Machine-learning estimates for real and hypothetical materials (not simulated directly):

[ML-HSE06 + SOC] interface of InxGa1−xSb (x = 0.4375) with In0.1875Al0.6875Ga0.125Sb grown on In0.5Ga0.5Sb(001) (remark: this method failed a lab check): electron barrier from the first layer into the second = 0.72 eV
[ML-HSE06 + SOC] interface of AlxGa1−xAs (x = 0.0625) with InxAl1−xAs (x = 0.8125) grown on GaAs(001) (remark: this method failed a lab check): electron barrier from the first layer into the second = -0.35 eV